# A fitted model's guesses for materials that may not exist (not simulated directly)

Al₄Au₂S₇ in P3m1, trigonal
functional: ML-r2SCAN+rVV10
vibrational contribution to the free energy at 600 K: -110 meV/atom

Cd2(PS4)(SH) in P-1
functional: ML-r2SCAN
vibrational contribution to the free energy at 600 K: -105 meV/atom

La3Al5ZrO14 in P321
functional: ML-r2SCAN
vibrational contribution to the free energy at 600 K: -29 meV/atom

Ca₄MgSi₂N₆ in Fddd, orthorhombic
functional: ML-r2SCAN
vibrational contribution to the free energy at 600 K: -28 meV/atom

ordered W₀.₂₅Mo₀.₇₅Te₀.₅S₁.₅ in P6̄m2, hexagonal
functional: ML-r2SCAN+rVV10
vibrational contribution to the free energy at 600 K: -94 meV/atom

Li₃ErCl₆ in P2₁/c, monoclinic
functional: ML-r2SCAN+rVV10
vibrational contribution to the free energy at 600 K: -155 meV/atom

Fr₂RbHo₃S₆ in P1, triclinic
functional: ML-r2SCAN
vibrational contribution to the free energy at 600 K: -187 meV/atom

AgInSiSe₄ in I4̄, tetragonal
functional: ML-r2SCAN
vibrational contribution to the free energy at 600 K: -186 meV/atom